Tc3Cu–a-Al2O3 interface
functional: ML-r²SCAN
remark: a learned potential made the glass
unrelaxed work of separation: 1.7 J/m²

crystalline Ag3Ni–a-Al2O3 interface
functional: ML-r²SCAN
remark: a learned potential made the glass
unrelaxed work of separation: 0.7 J/m²

largely disordered V3Nb–a-Al2O3 interface, interfacial oxygen 2 nm⁻²
functional: ML-r²SCAN
remark: a learned potential made the glass
unrelaxed work of separation: 3.1 J/m²

Ag3Nb–a-HfO2 interface, interfacial oxygen 4.5 nm⁻²
functional: ML-r²SCAN
remark: a learned potential made the glass
unrelaxed work of separation: 2.8 J/m²

crystalline Mo3Ru–a-ZrO2 interface
functional: ML-r²SCAN
remark: a learned potential made the glass
unrelaxed work of separation: 2.9 J/m²

crystalline Ti3Nb–a-HfSiO4 interface
functional: ML-r²SCAN
remark: a learned potential made the glass
unrelaxed work of separation: 3.4 J/m²

crystalline NbTi–a-ZrO2 interface, interfacial oxygen 4.5 nm⁻²
functional: ML-r²SCAN
remark: a learned potential made the glass
unrelaxed work of separation: 3.7 J/m²

RhSc–a-Al2O3 interface
functional: ML-r²SCAN
remark: a learned potential made the glass
unrelaxed work of separation: 3.1 J/m²

SbW–a-ZrO2 interface
functional: ML-r²SCAN
remark: a learned potential made the glass
unrelaxed work of separation: 0.3 J/m²

crystalline Nb3VN4–a-Al2O3 interface, interfacial oxygen 2 nm⁻²
functional: ML-r²SCAN
remark: a learned potential made the glass
unrelaxed work of separation: 2.6 J/m²

Pb3V–a-Al2O3 interface
functional: ML-r²SCAN
remark: a learned potential made the glass
unrelaxed work of separation: 0.3 J/m²

Al3Ag–a-Al2O3 interface
functional: ML-r²SCAN
remark: a learned potential made the glass
unrelaxed work of separation: 1.5 J/m²